Properties predicted by machine learning (not first-principles results)

Crystal	Symmetry	Theory	Result
Gd7Sc8VO16	R-3m, #166	ML-DFT (r2SCAN)	spin-orbit-corrected cohesive energy E_coh 6.5 eV atom⁻¹
NaFe6AgO8	Ima2	ML-DFT (r2SCAN)	elastic tensor component C12 110 GPa
Ba2ThAl2Si2	Immm	ML-DFT (r2SCAN)	550 nm reflectance 45 %
LiTlHTaO3	C2	ML-r²SCAN+rVV10 and r²SCAN	maximum longitudinal piezoelectric stress coefficient 0.6 C/m2
V4Zn2Ag2Hg2O15	I-4, #82	ML-DFT (r2SCAN)	hydrostatic piezoelectric strain coefficient (magnitude) 0.1 pC/N
Cs2KSrVF7	I4/mmm, #139	ML-r²SCAN shifted to the HSE06 gap	predicted energy difference ΔE (absorption onset minus band gap) 2.26 eV
Y4TiNb3C16	P2_12_12, #18	ML-DFT (r2SCAN)	interband part of Im ε(ω) at a photon energy of 5 eV 7.3
CuAl5Si8	P-42m, #111	ML-r²SCAN+rVV10	effective electron mass in the c direction 0.8 m_e